Estimates, from a fitted model

For each compound: ML-estimated band gap [eV]; ML-estimated tensile modulus [GPa]
CsZr6TaBr14: 0.77 36.9
I4/mmm Sr2Co0.1Nb0.9O4: 2.00 162
BaK2SnSe4: 2.55 29.0
HfSe0.2S1.8: 1.64 66
RbLiHfTe3: 1.04 31.7
P21/c NbO0.89Br0.2Cl0.8: 1.17 77
KLu2AuSe5: 1.35 51
K2PdN3.2I0.8O12: 2.51 24.9
Ga0.7Mg0.3P0.9Te0.1: 2.07 97
Tl2Mn3Se4: 1.50 40.6
LuGa2TlTe5: 0.88 37.3
NaIn(NbO3)4: 3.42 171
Rb3Sc5Te3S6: 1.81 67
Pnma CrSbO3: 1.99 188
Gd4Te3Se4: 0.85 62
KCd9In3O4: 0.89 49.1